Estimates for ideal, clean interfaces

compound  theory  remark  result
rhombohedral RbNdS2(10-14) with a rutile IrO2(110) overlayer  ML-predicted r²SCAN+rVV10  this method failed a lab check: work of separation  separation work 1.28 J/m^2
hexagonal TlInS2(0001) with a cubic Si(111) overlayer  ML-predicted r²SCAN+rVV10  -  separation work 0.77 J/m^2
tetragonal Ca4Sb2O(001) with a cubic Li2Te(110) overlayer  ML-predicted r²SCAN+rVV10  -  separation work 0.39 J/m^2
tetragonal SrMoO4(101) with a tetragonal BaS3(100) overlayer  ML-predicted r²SCAN+rVV10  -  separation work 0.54 J/m^2
hexagonal Ru7B3(10-10) with a face-centered cubic Ag(111) overlayer  ML-predicted r²SCAN+rVV10  -  separation work 2.76 J/m^2
Pm-3m HoHg(110) on I41md NbP(101)  ML-predicted r²SCAN+rVV10  -  separation work 2.84 J/m^2
rock salt-structured KBr(110)/Sr(001) interface  ML-predicted r²SCAN+rVV10  this method failed a lab check: a work of adhesion's change between two substrates  ideal work of separation (W_sep) 0.29 J/m^2
hexagonal Ru(10-11) with a CsCl-type PrHg(111) overlayer  ML-predicted r²SCAN+rVV10  -  separation work 3.44 J/m^2
monoclinic Ta6S(001) with a cubic CoSi2(111) overlayer  ML-predicted r²SCAN+rVV10  -  separation work 4.13 J/m^2
half-Heusler HoNiSb(110) with a cubic ZrRu(110) overlayer  ML-predicted r²SCAN+rVV10  this method failed a lab check: work of separation  separation work 3.15 J/m^2
rhombohedral Fe2O3(01-12) with a hexagonal HfB2(11-20) overlayer  ML-predicted r²SCAN+rVV10  this method failed a lab check: work of separation  separation work 2.41 J/m^2
cubic Co2MnSi(211) with a tetragonal Ta2Si(101) overlayer  ML-predicted r²SCAN+rVV10  -  separation work 4.23 J/m^2